ML-r2SCAN+U+rVV10 predicts that Cs$_{3}$Cu$_{2}$MnCl$_{8}$ (Immm) has a predicted electronic band gap of 0.00 eV.
ML-r²SCAN gives an amorphous SiO$_{2}$–HfO$_{2}$ dielectric stack incorporating a layer of Ca–Ce–O with cation fractions of 75% Ca and 25% Ce (remark: a learned potential made the glass; this method failed a lab check; the HfO2 is largely crystalline) a threshold voltage shift of -0.752 V.
ML-HSE predicts that Mg$_{3}$Cd$_{2}$O$_{5}$(10-11) (R-3m) (from the bulk band edges) has an ionization potential of 5.81 eV.
ML-r²SCAN gives SiMoO$_{5}$ (P4/n) a bulk modulus B of 38.6 GPa.